1. 1L phosphorene in contact with Td-WTe2: ML-r²SCAN+rVV10 with HSE06 band edges (remark: this method failed a lab check) ΦBn 0.88 eV
2. monolayer SnS on RhTe2: ML-r²SCAN+rVV10 with HSE06 band edges (remark: this method failed a lab check) ΦBn 1.53 eV
3. 1L PbI2 in contact with TaC (100): ML-r²SCAN+rVV10 with HSE06 band edges (remark: this method failed a lab check) ΦBn -0.49 eV
4. 1L WS2 in contact with Ag (100): ML-r²SCAN+rVV10 with HSE06 band edges (remark: this method failed a lab check) ΦBn 0.49 eV
5. 1L PdS2 in contact with HfSiS: ML-r²SCAN+rVV10 with HSE06 band edges (remark: this method failed a lab check) ΦBn 0.76 eV
6. 1L MoSi2N4 in contact with NbC (100): ML-r²SCAN+rVV10 with HSE06 band edges (remark: this method failed a lab check) ΦBn 0.05 eV
7. 1L ZrSe2 in contact with Cu (110): ML-r²SCAN+rVV10 with HSE06 band edges (remark: this method failed a lab check) ΦBn 0.24 eV
8. monolayer ZrS3 on Al(100): ML-r²SCAN+rVV10 with HSE06 band edges (remark: this method failed a lab check) ΦBn 0.11 eV
9. 1L MoSSe (S side down) in contact with TiTe2: ML-r²SCAN+rVV10 with HSE06 band edges (remark: this method failed a lab check) ΦBn 0.63 eV
10. monolayer HfS2 on NbC(100): ML-r²SCAN+rVV10 with HSE06 band edges (remark: this method failed a lab check) ΦBn 0.25 eV
11. monolayer WSi2N4 on Ta(111): ML-r²SCAN+rVV10 with HSE06 band edges (remark: this method failed a lab check) ΦBn 0.15 eV
12. 1L MoTe2 in contact with NbS2: ML-r²SCAN+rVV10 with HSE06 band edges (remark: this method failed a lab check) ΦBn 1.41 eV
13. 1L ZrNCl in contact with ZrSiS: ML-r²SCAN+rVV10 with HSE06 band edges (remark: this method failed a lab check) ΦBn 0.34 eV
14. 1L SnSe in contact with TiN (110): ML-r²SCAN+rVV10 with HSE06 band edges (remark: this method failed a lab check) ΦBn 0.80 eV
15. 1L α-In2Se3 (octahedral In down) in contact with TiN (100): ML-r²SCAN+rVV10 with HSE06 band edges (remark: this method failed a lab check) ΦBn -0.55 eV
16. monolayer HfSe2 on NbS2: ML-r²SCAN+rVV10 with HSE06 band edges (remark: this method failed a lab check) ΦBn 1.19 eV